A fitted model's guesses for materials that may not exist.

* β-Al$_{0.75}$In$_{0.5}$Ga$_{0.75}$O$_3$–β-AlIn$_{0.25}$Ga$_{0.75}$O$_3$ heterointerface on a (001) β-Al$_{0.5}$Ga$_{1.5}$O$_3$ substrate: an ML model of a dielectric-dependent hybrid with spin–orbit coupling (remark: this method failed a lab check) barrier height for electrons going from the first layer to the second layer 0.53 eV
* KPbScBr6 in P-31c: ML-r2SCAN+rVV10 formation enthalpy -1.65 eV atom⁻¹